ML-r2SCAN gives Cd4Ce6Pd13 (Im-3m) a colour CIELAB (L*) of 76.